Output of a DFT surrogate for possibly hypothetical materials (not simulated directly)

When GaSe(0001) (P-6m2)/hexagonal CrSi2(10-10) is calculated with ML-r2SCAN+rVV10, the minimum distance across the interface d_min is 2.61 Å.

We ran ML-DFT (r2SCAN) on BaCuRu2O8 (P6/mmm) and found that its T_ord (mean field) is 311 K.

We ran ML-r2SCAN+rVV10 on a-WO3–ZnO (62 mol% WO3, 38 mol% ZnO) (remark: a learned potential made the glass) and found that its average coordination number of the cations is 4.81.

We ran ML-DFT (r2SCAN) on In2Ti6BO (Fm-3m, no. 225) and found that its absorption cross section per unit volume of a small sphere in water from 400 to 700 nm is 13.0 μm²/μm³.

When NiGeTe3 (C2/m, no. 12) is calculated with ML-r2SCAN+rVV10, the slope of E_g versus pressure is -161 meV/GPa.

When MoNbC (Pnma, no. 62) is calculated with ML-DFT (r2SCAN), the θ_D is 580 K.

When In8PtBe2 (P4/mmm, no. 123) is calculated with ML-DFT (r2SCAN), the elastic tensor component C44 is 13.1 GPa.

When ScGdSi (I4/mmm, no. 139) is calculated with ML-DFT (r2SCAN), the mean imaginary dielectric constant ε₂ due to interband transitions at wavelengths of 800 to 2500 nm is 17.5.

We ran ML-DFT (r2SCAN) on Ti7Si2B (Fm-3m, no. 225) and found that its phonon band center is 264 cm-1.

When Mn2PbO5 (P-1, no. 2) is calculated with ML-r2SCAN+U+rVV10, the energy gain of the FM state over the most stable alternative spin configuration is -11 meV per magnetic atom.

We ran ML-DFT (r2SCAN) on In2VHf4 (I4/mcm, no. 140) and found that its absorption cross section per unit volume of a small sphere in water from 700 to 1350 nm is 4.62 μm²/μm³.

We ran ML-r2SCAN+U on NiSeO3 (Pnma, no. 62) (at a temperature of 300 K) and found that its frequency at 90% cumulative lattice thermal conductivity is 191 cm-1.

We ran ML-r2SCAN+rVV10 and r2SCAN on Sr6SO5 (C2/m, no. 12) and found that its ω_LO,max is 461 cm-1.

We ran ML-r2SCAN+rVV10 and r2SCAN on Bi2SeS2 (R3m, no. 160) and found that its polaron mass for holes is 0.90 m0.

We ran ML-DFT (r2SCAN) on Ni4SrSi6 (I-42m, no. 121) and found that its Im ε_inter at ħω = 2 eV is 19.8.

We ran ML-r2SCAN+U on MnNi3Sr3O8 (R-3m, no. 166) and found that its bulk modulus under hydrostatic loading is 126 GPa.

We ran ML-r2SCAN+rVV10 shifted to the HSE06 gap on CsKNi2Se2 (C2/m) and found that its refractive index n (λ → ∞) is 2.48.

When Rh6Ge3Sn2B2 (P-62m) is calculated with ML-DFT (r2SCAN), the longitudinal sound velocity is 5.59 km s⁻¹.

We ran ML-DFT (r2SCAN) on Sc4TiV3N8 (R-3m) and found that its ΔE_f with SOC is -1.82 eV per atom.

When ZnCdSeS (R3m) is calculated with ML-r2SCAN+rVV10, the phonon contribution to the Helmholtz free energy (T = 600 K) is -175 meV/atom.

When BaMg2V2O8 (I41cd) is calculated with ML-r2SCAN+U, the maximum local moment m_max is 0.96 μ_B.

We ran ML-r2SCAN+rVV10 on InKI4 (Pnna, no. 52) and found that its largest gap in the vibrational density of states (VDOS) is 44 cm-1.

When ZnBeS2 (Pna21) is calculated with ML-DFT (r2SCAN), the phonon contribution to the Helmholtz free energy (T = 1000 K) is -252 meV/atom.

We ran ML-hybrid DFT (HSE06) on TcRb2H9 (P-62m, no. 189) and found that its bandgap calculated with spin–orbit coupling (SOC) is 6.03 eV.

When Ba2Ag4Sn3Si (P-4m2) is calculated with ML-DFT (r2SCAN), the DOS(E_F) (with SOC) is 0.458 per eV per atom.

We ran ML-DFT (r2SCAN) on Ir2CaMgN2 (P-4m2, no. 115) and found that its θ_D is 385 K.

We ran ML-DFT (r2SCAN) on Rb3(HSeO4)(SeO4) (P21/m) and found that its phonon cutoff frequency is 2282 cm-1.

When NbTa14YC9 (C2, no. 5) is calculated with ML-DFT (r2SCAN), the product of electrical resistivity ρ and carrier mean free path λ is 29.4 ×10⁻¹⁶ Ω m².

When AlAgTeO6 (P-31c, no. 163) (at a temperature of 300 K) is calculated with ML-DFT (r2SCAN), the phonon thermal conductivity is 13.0 W/(m K).

We ran ML-DFT (r2SCAN) on AgNb2LiO6 (Pmn2_1, no. 31) and found that its atomic volume is 11.5 Å3/atom.

When Pb3Se2S (P6_3/mmc, no. 194) is calculated with ML-DFT (r2SCAN), the hole DOS mass m_dh is 0.201 m0.

We ran ML-DFT (r2SCAN) on Al4GaIr3La2 (P-4m2, no. 115) and found that its mean imaginary dielectric constant ε₂ due to interband transitions at wavelengths of 800 to 2500 nm is 38.0.